Estimates, from a fitted model

For each compound: ML-estimated direct gap [eV]; ML-estimated Debye θ [K]; ML-estimated volume modulus [GPa]
Al₇Se₁₀, 3.0 267 42.3
Na4Cu9Sb4NiS14, 1.5 247 43.3
CsSe, 2.3 123 13.7
Ga₂BeO₄, 6.1 670 210
SrAsSe₃, 1.9 197 31.9
GaSiTe3, 1.3 184 32.9
Co₄Nd₈S₉N₆, 1.1 308 95
I-43d Li₂Eu₃Si₂S₈, 2.2 284 45.9
Al₀.₀₃Cr₂.₀₁Se₃, 0.65 279 63
P-3m1 Ga₂Cd₂S₅, 2.1 242 49.1
EuS₃, 1.4 251 46.3
Ge₀.₆₁Sn₀.₃₉S, 1.4 244 36.8
MoPdSe3.25S0.75, 1.1 181 28.1
Pnma Sn₀.₉₃In₀.₀₇Se, 0.9 191 33.3
NiP₂O₆ (nickel metaphosphate), 5.0 557 81
Be₀.₉₂Cd₀.₀₈Se, 4.0 399 84